Approximate values from a learned model (not calculations).

* Pm-3m Ba3SnO(100) on P63/mmc WSe2(0001): ML-r²SCAN+rVV10 closest atomic contact across the interface 3.22 Å
* Rb2CaH4(001) covered by MgCl2(0001): ML-r²SCAN+rVV10 closest atomic contact across the interface 3.39 Å
* LiBr(100) covered by Cr(111): ML-r²SCAN+rVV10 closest atomic contact across the interface 2.64 Å
* P21/m PbTi3O7(100) on Pbam Bi2Al4O9(001): ML-r²SCAN+rVV10 closest atomic contact across the interface 2.09 Å
* C2/m Al2O3(100) on Pm-3m RbHgF3(110): ML-r²SCAN+rVV10 closest atomic contact across the interface 1.84 Å
* NaBr(110) covered by MoB(001): ML-r²SCAN+rVV10 closest atomic contact across the interface 2.71 Å
* Sr2Ge(100) covered by NaCl(100): ML-r²SCAN+rVV10 closest atomic contact across the interface 2.97 Å
* Ti3O(0001) covered by Nb3Pt(100): ML-r²SCAN+rVV10 closest atomic contact across the interface 2.57 Å
* RbMnF3(110) covered by Ag(110): ML-r²SCAN+rVV10 closest atomic contact across the interface 2.38 Å
* Ama2 Sr2GeSe4(010) on P42/mnm Bi2MgO6(110): ML-r²SCAN+rVV10 closest atomic contact across the interface 2.22 Å
* ZnIn2Se4(100) covered by AlInN2(010) [wurtzite (10-10)]: ML-r²SCAN+rVV10 closest atomic contact across the interface 2.03 Å
* AgAlSe2(110) covered by TaO2(110): ML-r²SCAN+rVV10 closest atomic contact across the interface 1.80 Å
* Sc2S3(001) covered by ilmenite-type CaSnO3(10-14): ML-r²SCAN+rVV10 closest atomic contact across the interface 1.97 Å
* Pnma LaYO3(100) on P21/m HfS3(001): ML-r²SCAN+rVV10 closest atomic contact across the interface 3.03 Å
* F-43m ZnTe(110) on P42/mnm ZnF2(100): ML-r²SCAN+rVV10 closest atomic contact across the interface 2.04 Å
* P-4m2 AlInP2(112) [zincblende (110)] on Fm-3m CaO(100): ML-r²SCAN+rVV10 closest atomic contact across the interface 1.80 Å